Q: What does ML-r²SCAN+D3 give for glassy Ge₁₇Si₁₁Te₃₆Se₃₆ (at.%) (remark: a learned potential made the glass)?
A: The estimated gap without tail states is 1.29 eV.

Task: estimate the ML model of a dielectric-dependent hybrid with spin–orbit coupling result for the β-AlₓIn₁₋ₓGaO₃ (x = 0.75)/β-Al₁.₂₅In₀.₂₅Ga₀.₅O₃ interface (substrate: β-Al₀.₅Ga₁.₅O₃(2̄01)) (remark: this method failed a lab check).
Answer: hole barrier from the first layer into the second 0.18 eV

Task: estimate the ML-DFT (r2SCAN) result for In and Sn on each other's sites in CaIn4Sn (space group F-43m) (charge: 0).
Answer: energy to exchange two nearby atoms 0.02 eV

Q: What does ML-DFT (r2SCAN) give for the (11-23) surface of Ti2MnAl4Pd7 (space group R-3m)?
A: The work function is 4.29 eV.